A fitted model's guesses for real and hypothetical materials (not calculations)

* Sr5Ca6La (Immm), (100) surface: ML-r2SCAN work function φ 2.7 eV